Estimated by a model fitted to DFT

* NiSi (Pnma), Mg_Si–V_Si complex, orthorhombic: ML-r2SCAN kinetic barrier to long-range diffusion 2 eV
* WS2 (P63/mmc), interstitially diffusing Cd [0], bulk 2H: ML-estimated r2SCAN migration barrier 1.09 eV
* zinc-blende ZnS, Zn-site Ti with an adjacent Zn vacancy in the 0 charge state: estimated HSE06 diffusion barrier 1.57 eV
* germanium, Ru_Ge–V_Ge pair in the +1 charge state: ML-estimated HSE06 migration barrier 1.25 eV
* LaAlO3 (R-3c), +1 state of interstitially diffusing B, rhombohedral: surrogate r2SCAN kinetic barrier to long-range diffusion 1.56 eV
* hcp Co, Co-site Si with an adjacent Co vacancy: ML-estimated r2SCAN migration barrier 0.8 eV
* Y3Al5O12 (Ia-3d), interstitial Lu diffusion, garnet, charge +3: surrogate r2SCAN migration barrier 1.33 eV
* ZrO2 (P21/c), vacancy-assisted Be on Zr sites (with V_Zr) in the -6 charge state, monoclinic: ML-estimated r2SCAN migration barrier 1.92 eV